Estimated by a model fitted to DFT

crystal & theory & remark & work of separation [J/m²] \\
\hline
Ag2SiO3(010)/SiO2(101) (I-42d) & estimated r2SCAN+rVV10 & - & 1.6 \\
Ti2GaN(0001)/TiB2(0001) & estimated r2SCAN+rVV10 & - & 8.4 \\
Pm-3m YPt3(100) on Cmce CoGe2(110) & estimated r2SCAN+rVV10 & - & 3.9 \\
Nb3Ge(100)/ZrSi2(010) & estimated r2SCAN+rVV10 & - & 4.5 \\
HfGeO4(001)/CdO(100) & estimated r2SCAN+rVV10 & - & 0.9 \\
RuAl(100)/WSi2(001) & estimated r2SCAN+rVV10 & - & 6.1 \\
TaIr3(111)/TaN(11-20) (P-62m) & estimated r2SCAN+rVV10 & - & 3 \\
Pm-3m Cu3Au(100) on Pm-3m YZn(110) & estimated r2SCAN+rVV10 & - & 3 \\
P4/nmm Ta2Se(001) on Pm-3m ZrRh3(110) & estimated r2SCAN+rVV10 & - & 1.8 \\
R-3m Ti5Al2C3(0001) on R-3m NaLuS2(10-14) & estimated r2SCAN+rVV10 & this method failed a lab check: work of separation & 1.6 \\
Cu(100)/Bi2SiO5(100) & estimated r2SCAN+rVV10 & this method failed a lab check: work of separation & 1.3 \\
NiS(02-21)/KMgH3(110) & estimated r2SCAN+rVV10 & this method failed a lab check: work of separation & 1.2 \\
Pb(111)/Nb2AlC(10-10) & estimated r2SCAN+rVV10 & - & 1.7 \\
NdMg2(111)/Cu3Al(100) & estimated r2SCAN+rVV10 & - & 2.4 \\
PtCoO2(01-12)/NaNO3(0001) & estimated r2SCAN+rVV10 & this method failed a lab check: work of separation & 0.6 \\
Na2HgO2(001)/RuAl2(111) & estimated r2SCAN+rVV10 & - & 1.6 \\
V3S(110)/Ir(110) & estimated r2SCAN+rVV10 & - & 4.6 \\
P63/mmc BaNiO3(10-10) on R-3 ZnPdF6(01-12) & estimated r2SCAN+rVV10 & - & 1.1 \\
NdMg2(100)/AlGaN2(010) [wurtzite (10-10)] & estimated r2SCAN+rVV10 & this method failed a lab check: work of separation & 2.4 \\
Pm-3m PdCu3(100) on C2/m Ni3Sn4(100) & estimated r2SCAN+rVV10 & - & 2.9 \\
I4/mmm Pt2Si(101) on Pnma SrGd2O4(100) & estimated r2SCAN+rVV10 & this method failed a lab check: work of separation & 1 \\
MgAl2Se4(0001)/Tm2O2S(0001) & estimated r2SCAN+rVV10 & - & 0.4 \\
WTe2(001)/PdGe(111) & estimated r2SCAN+rVV10 & - & 1.1 \\
Sc5Si3(10-10)/Ca2AsI(0001) & estimated r2SCAN+rVV10 & this method failed a lab check: work of separation & 0.5 \\
PtS(001)/CsCuO(100) & estimated r2SCAN+rVV10 & - & 0.7 \\
orthorhombic perovskite-structured NaTaO3(001) with a Rh(001) overlayer & estimated r2SCAN+rVV10 & this method failed a lab check: a work of adhesion's change between two substrates & 1.4 \\
Ta2C(0001)/GdSb(100) & estimated r2SCAN+rVV10 & - & 2.9 \\
Pna21 ZnSiN2(120) on C2/m In2Si2O7(010) & estimated r2SCAN+rVV10 & - & 1.7 \\
Sr3P2O8(0001)/K2HgO2(001) & estimated r2SCAN+rVV10 & - & 0.6 \\
Mo3Si(100)/W5Si3(100) & estimated r2SCAN+rVV10 & - & 4 \\
HfIr3(100)/Sr4P2O(001) & estimated r2SCAN+rVV10 & this method failed a lab check: work of separation & 2.1 \\
TaSb2(10-1)/CdAs2(110) & estimated r2SCAN+rVV10 & this method failed a lab check: work of separation & 0.9 \\